Rough figures, taken from calculations and perturbed at random

approximate HSE06 gives the Ga_Al-S_N pair in wurtzite AlN a binding energy, neutral complex from neutral partners of -0.2 eV.
approximate HSE06 predicts that S substituting for O next to a single O vacancy in monoclinic HfO2 (P21/c) (remark: a level of S_O–v_O may be missing) has a pair binding energy for a Fermi level at the conduction band's bottom of 0.5 eV.
approximate HSE06 predicts that a Ga atom occupying a Zr site paired with a Ta_Zr substitution in monoclinic ZrO2 has a complex binding energy, Ga_Zr(0) + Ta_Zr(+1) → Ga_Zr–Ta_Zr(+1) of 0.65 eV.
approximate HSE06 gives a C_Si substitution next to substitutional Cl on the C sublattice in 4H-SiC (P63mc) (remark: C_Si–Cl_C can rearrange into a lower defect) an energy of the +2/+1 transition above the valence band top of 2.2 eV.
approximate HSE06 gives the F_O-Ga_Hf pair in HfZrO4 (Pc) (an ordered alloy) (remark: the host may rearrange around F_O–Ga_Hf(-2)) a pair binding energy at total charge -2 of 1.18 eV.
approximate HSE06 predicts that the nearest-neighbour configuration of N on the O sublattice and Li at a site normally held by Ga in β-Ga2O3 (C2/m) (remark: Li_Ga–N_O(+5) has rearranged away from the named sites; the host may rearrange around Li_Ga–N_O(+5); Li_Ga–N_O(+5) may not be converged) has a binding energy for Li_Ga(+1) + N_O(+4) → Li_Ga–N_O(+5) of 3.72 eV.